Approximate values from a learned model

ML-r²SCAN+rVV10 run on bilayer YPSe4 (remark: this method failed a lab check) finished: ideal work of separation = 0.238 J m⁻²